Estimated by a model fitted to DFT

4H-SiC, aluminum at the carbon position neighboring interstitial fluorine (Al(C)–F(i))
functional: surrogate HSE06
remark: shallow levels aren't counted
transition level above valence band (+1/0): 1.29 eV

HfO2 (space group Pca21), iodine interstitial migration, polar orthorhombic, 1+ charge state
functional: ML-r2SCAN
migration barrier: 1.23 eV